# Machine-learning estimates for known or invented materials

Crystal & Space group & Functional & Result \\
\hline
thallium silver gallium chloride (TlAgGa2Cl8) & R-3 & ML-r2SCAN+U+rVV10 & formation enthalpy with spin-orbit coupling -1.29 eV atom⁻¹ \\
C17H14FIO2S & P-1 & ML-HSE06 & predicted direct band gap 3.94 eV \\
Re-Fe-Ni compound ReFeNi2 & P-1 & ML-r2SCAN & v_m 3.05 km/s \\
Ge6InIr9Ti2Y3 & Cmmm & ML-r2SCAN & volume-normalised absorption cross-section of a small spherical particle in water over 700–1350 nm 4.87 μm²/μm³ \\